Ta₀.₄₇Zr₀.₃₈Al₀.₁₅O₂.₁₆ glass by ML-r2SCAN with HSE06's shift (remark: a learned potential made the glass; this method failed a lab check) -> estimated Eg (Tauc) 4.85 eV
aluminum lanthanum silicon oxynitride glass (Al₀.₆La₀.₂₂Si₀.₁₈O₁.₂₇₈N₀.₂₀₈) by ML-r2SCAN with HSE06's shift (remark: a learned potential made the glass; this method failed a lab check) -> estimated Eg (Tauc) 5.26 eV
B₀.₅₂Si₀.₃₂Zr₀.₁Zn₀.₀₆O₁.₆₈ glass by ML-r2SCAN with HSE06's shift (remark: a learned potential made the glass; this method failed a lab check) -> estimated Eg (Tauc) 6.14 eV
Se₀.₅₉Ge₀.₂₂Ga₀.₁₉ glass by ML-r2SCAN with HSE06's shift (remark: a learned potential made the glass; this method failed a lab check) -> estimated Eg (Tauc) 1.46 eV
silicon boron yttrium oxynitride glass (Si₀.₅B₀.₃₉Y₀.₁₁O₁.₂₇₃N₀.₃₁₈) by ML-r2SCAN with HSE06's shift (remark: a learned potential made the glass; this method failed a lab check) -> estimated Eg (Tauc) 5.48 eV
Te₀.₈₁Ge₀.₁₃As₀.₀₆ glass by ML-r2SCAN with HSE06's shift (remark: a learned potential made the glass; this method failed a lab check) -> estimated Eg (Tauc) 0.60 eV
La₀.₄₉Al₀.₃₁Ta₀.₂O₁.₇ glass by ML-r2SCAN with HSE06's shift (remark: a learned potential made the glass; this method failed a lab check) -> estimated Eg (Tauc) 5.31 eV
Si₀.₅₇Al₀.₃₁Hf₀.₁₂O₁.₈₄ glass by ML-r2SCAN with HSE06's shift (remark: a learned potential made the glass; this method failed a lab check) -> estimated Eg (Tauc) 6.29 eV